At the ML-r2SCAN level, rhombohedral Sc₄CdRuCu₂ (space group R-3m, rhombohedral) shows a current spin polarization of 9 %.
According to ML-r2SCAN, orthorhombic Dy₃Ga₈Fe₆Pb₂ (space group Immm, orthorhombic) has a θD of 295 K.
At the ML-r2SCAN level, tetragonal Ca₄YBiTe₄ (space group I4/m, tetragonal) shows a predicted smallest direct band-gap energy Eg,dir of 1.19 eV.
At the ML-r2SCAN level, trigonal BaZrV₂O₈ (space group P-3m1, trigonal) shows a mean atomic volume of 16.5 A^3/atom.
According to ML-r2SCAN, tetragonal Ca₂Au₄GaGe₃ (space group P-4m2, tetragonal) has a mean atomic volume of 20.3 A^3/atom.
According to ML-r²SCAN+rVV10, trigonal CsPd₃Ir₃Te₁₂ (space group P-31m, trigonal) has a net magnetization of 0.000 μ_B/atom.
At the ML-r2SCAN level, cubic Y₃₄GaRu₇Se₂₆ (space group Pm-3m, cubic) shows an interband ε2 averaged over 800–2500 nm of 18.7.
According to ML-r2SCAN, tetragonal Co₂AlGa₂ (space group P4/mbm, tetragonal) has an interband ε2 averaged over 800–2500 nm of 21.2.
At the ML-r2SCAN level, triclinic SrTlGe₅O₂N₇ (space group P1, triclinic) shows an averaged LO-phonon energy ELO of 42.3 meV.
At the ML-r²SCAN shifted to the HSE06 gap level, monoclinic Rb₄Hg₃O₅ (space group C2/c, monoclinic) shows a n∞ of 1.90.
According to ML-r2SCAN, the point defect V_O[0] in triclinic Ba₃(BO₃)Br₃ (space group P-1, triclinic) (O-rich) has a variation of the total magnetic moment of 0.00 μB.
At the ML-r²SCAN+rVV10 level, R-3m PtTe(0001) on Fm-3m Au(100) shows a closest atomic contact across the interface of 2.71 Å.
At the ML-r2SCAN level, hexagonal ThTa₄S₈ (space group P6₃/mmc, hexagonal) shows a shear sound velocity of 2.69 km s⁻¹.
At the ML-r²SCAN with HSE06 band edges level, the point defect Oᵢ in triclinic C₈H₆Cl₂O₂ (space group P-1, triclinic) (remark: further charges may be stable) shows an Ec − ε(0/+1) of 3.75 eV.
According to ML-r²SCAN+rVV10 and r²SCAN, trigonal KLi₂CeSb₂ (space group P-3m1, trigonal) has an Eb (electron polaron) of 30 meV.
At the ML-r2SCAN level, tetragonal Mg₅Au₄Al (space group P4/mmm, tetragonal) shows a R at λ = 650 nm of 87.3 %.
According to ML-r²SCAN+rVV10, the (001) surface plane of tetragonal In₂GeTe (space group I-42d, tetragonal) has a scalar surface stress ½ Tr f (positive if tensile) of 0.41 N/m.
At the ML-r²SCAN+SOC level, rhombohedral TlBO₂ (space group R-3c, rhombohedral) shows a r2SCAN band gap with spin-orbit coupling of 3.05 eV.
At the ML-r2SCAN level, monoclinic RbLiNd₂Mo₄O₁₆ (space group C2/c, monoclinic) shows a valence band DOS mass of 7.0 m0.
According to ML-r²SCAN+U, rhombohedral MnCrHf(SbO₄)₃ (space group R3c, rhombohedral) (evaluated at temperature T = 300 K) has a median MFP of heat-carrying phonons of 74 nm.
At the ML-r2SCAN level, orthorhombic LiYZrS₄ (space group Imma, orthorhombic) shows a r2SCAN band gap without spin-orbit coupling of 1.47 eV.
At the ML-r2SCAN level, monoclinic CaAl₂Si₃O₁₀ (space group Cc, monoclinic) (evaluated at temperature T = 300 K) shows a κ_lat (grain size 100 nm) of 2.09 W/m·K.
According to ML-r2SCAN, rhombohedral Zr₂Co₃Zn (space group R-3m, rhombohedral) has a second-order elastic constant C33 of 238 GPa.
According to ML-r2SCAN, tetragonal Sn₂Co₂Ru (space group P4/mbm, tetragonal) has an imaginary dielectric function ε2 (interband only) at 0.75 eV of 38.8.